Task: estimate the ML-r2SCAN with HSE06 band edges result for a TiOs contact to diamond(111) (remark: this method failed a lab check).
Answer: electron barrier height 4.13 eV